| crystal | space group | functional | enthalpy of formation [eV/atom] |
|---|---|---|---|
| ScHfSnN | P63mc | ML-r2SCAN | -1.28 |
| triclinic BiGa₃Te₆ | P1, No. 1 | ML-r²SCAN+rVV10 | -0.30 |
| YP3O9 | Cc | ML-r2SCAN | -2.74 |
| ThCr2Si2-type LaIr₂Si₂ | - | ML-r2SCAN | -1.12 |